ML estimates for known or invented materials (not first-principles results).

## Sr$_3$SmInS$_6$ (R$\bar{3}$c)
ML-r²SCAN+rVV10 results
hole mass: 1.81 mₑ